Estimated by a model fitted to DFT

ML-estimated r2SCAN+rVV10 predicts that Fm-3m ThN(100) on Pnma IrGe(011) has a work of separation of 2.77 J/m2. ML-estimated r2SCAN+rVV10 predicts that a cubic HfC (100)/orthorhombic NiB (010) junction has a work of separation of 2.53 J/m2. ML-estimated r2SCAN+rVV10 gives Im-3m Fe(100) on P-3m1 SrZn2P2(10-11) (remark: this method failed a lab check: work of separation) a work of separation of 2.44 J/m2. ML-estimated r2SCAN+rVV10 predicts that a hexagonal GaN (10-10)/cubic Ar (100) junction has a work of separation of 0.18 J/m2. ML-estimated r2SCAN+rVV10 gives a tetragonal TaO₂ (100)/cubic Mo₃Si (110) junction a work of separation of 2.48 J/m2. ML-estimated r2SCAN+rVV10 gives a cubic Mo₃Si (100)/monoclinic InTaO₄ (11-1) junction (remark: this method failed a lab check: work of separation) a work of separation of 1.91 J/m2. ML-estimated r2SCAN+rVV10 gives a tetragonal WSi₂ (110)/hexagonal Ta₅N₆ (0001) junction a work of separation of 2.92 J/m2. ML-estimated r2SCAN+rVV10 predicts that a monoclinic ScTaO₄ (110)/HfO₂ (100) [Pca2₁] junction has a work of separation of 2.04 J/m2. ML-estimated r2SCAN+rVV10 predicts that a cubic Ti₃InN (100)/cubic Cu (111) junction has a work of separation of 2.88 J/m2. ML-estimated r2SCAN+rVV10 predicts that Im-3m Fe(100) on Pm-3m BaSnO3(100) (remark: this method failed a lab check: work of separation) has a work of separation of 2.89 J/m2. ML-estimated r2SCAN+rVV10 predicts that a cubic LaZn (110)/tetragonal FePt (001) junction has a work of separation of 3.5 J/m2. ML-estimated r2SCAN+rVV10 predicts that a cubic SrO (100)/tetragonal Sr₂ZnN₂ (001) junction has a work of separation of 0.38 J/m2. ML-estimated r2SCAN+rVV10 predicts that a tetragonal FePd (101)/tetragonal Pt₂Si (112) junction has a work of separation of 3.06 J/m2. ML-estimated r2SCAN+rVV10 gives P6/mmm NbAu2(11-20) on R-3m RbDyO2(10-11) (remark: this method failed a lab check: work of separation) a work of separation of 1.21 J/m2. ML-estimated r2SCAN+rVV10 predicts that Fm-3m NaF(100) on P63/m AcCl3(10-10) has a work of separation of 0.17 J/m2. ML-estimated r2SCAN+rVV10 gives Pm-3n Mo3Si(100) on I4/mmm Pt2Si(101) a work of separation of 3.79 J/m2.